C₁₂H₁₀CuN₆O₃ [P-1] | ML-r2SCAN+rVV10 | bulk elastic modulus: 18 GPa